Values estimated by a neural network for possibly hypothetical materials.

ML-r²SCAN run on Tl3Ir on a-ZrO2 (remark: a learned potential made the glass; this method failed a lab check) finished: effective work function (EWF) = 3.92 eV
ML-r²SCAN run on crystalline HfPt on a-ZrO2, with 2 O/nm² at the interface (remark: a learned potential made the glass; this method failed a lab check) finished: effective work function (EWF) = 3.65 eV
ML-r²SCAN run on Ta3Ti on a-Al2O3, with 7 O/nm² at the interface (remark: a learned potential made the glass; this method failed a lab check) finished: effective work function (EWF) = 3.97 eV
ML-r²SCAN run on Nb3Ir on a-Al2O3 (remark: a learned potential made the glass; this method failed a lab check) finished: effective work function (EWF) = 3.94 eV
ML-r²SCAN run on TcSi on a-HfO2 (remark: a learned potential made the glass; this method failed a lab check) finished: effective work function (EWF) = 4.09 eV
ML-r²SCAN run on largely disordered Tc on a-Al2O3, with 4.5 O/nm² at the interface (remark: a learned potential made the glass; this method failed a lab check) finished: effective work function (EWF) = 4.86 eV
ML-r²SCAN run on crystalline Nb3Ru on a-ZrO2 (remark: a learned potential made the glass; this method failed a lab check) finished: effective work function (EWF) = 3.80 eV
ML-r²SCAN run on PtSi3 on a-SiO2 (remark: a learned potential made the glass; this method failed a lab check) finished: effective work function (EWF) = 4.22 eV
ML-r²SCAN run on W3N on a-HfO2, with 7 O/nm² at the interface (remark: a learned potential made the glass; this method failed a lab check) finished: effective work function (EWF) = 4.86 eV
ML-r²SCAN run on largely disordered Ir3La on a-ZrO2, with 2 O/nm² at the interface (remark: a learned potential made the glass; this method failed a lab check) finished: effective work function (EWF) = 4.08 eV
ML-r²SCAN run on crystalline Cu3HfC4 on amorphous HfO2 with 7 O/nm² between them (remark: a learned potential made the glass; this method failed a lab check) finished: effective work function (EWF) = 4.33 eV
ML-r²SCAN run on crystalline Nb3VN4 on a-HfSiO4, with 2 O/nm² at the interface (remark: a learned potential made the glass; this method failed a lab check) finished: effective work function (EWF) = 4.76 eV